# Machine-learning estimates for possibly hypothetical materials

film of cubic Nb(110) on cubic Cu2O(110) by ML-r2SCAN+rVV10 with HSE06 band edges (remark: this method failed a lab check) -> ΦBp 1.2 eV
MnNi3Zn2 (space group Pmmm) by ML-r2SCAN -> interband ε2 at 1 eV 27
C20H12Br2Sb2 (space group #2) by ML-r2SCAN+rVV10 -> density 2.4 g/cm³
SrGaF3 (space group R3m) by ML-r2SCAN -> bulk modulus 32 GPa
Sr3ZrRu2O9 (space group #194) by ML-r2SCAN -> fraction of daylight transmitted by a 10-nm-thick film 77 %
Ca2TeO5 (space group C2/c) by ML-r2SCAN -> wavenumber of the highest-lying longitudinal polar phonon 773 cm^-1
MnFeGaO4 (space group #74) by ML-r2SCAN -> μ_0M_s 0.01 T
MgZnSeS (space group #160) by ML-r2SCAN -> wavenumber of the highest-lying longitudinal polar phonon 384 cm^-1
BaPt2Si (space group #62) by ML-r2SCAN -> N(EF) including spin-orbit coupling 0.37 per eV per atom
K2TeP3S8 (space group #1) by ML-r2SCAN+rVV10 -> ΔE to next CB 0.5 eV
ZnScCrO4 (space group #74) by ML-r2SCAN+U -> single-crystal elastic constant C44 92 GPa
cubic NbFeSb(110)/cubic BaSnO3(100) interface by ML-r2SCAN+rVV10 -> shortest distance across the interface 1.9 Å